Estimated by a model fitted to DFT

formula & system & theory & remark & -4/-5 level relative to the VBM [eV] \\
\hline
polar orthorhombic HfO2 & complex of the La-on-Hf substitution and the Nb_Hf substitutional defect at nearest-neighbour separation & ML-HSE06 & shallow levels aren't counted & 5.95 \\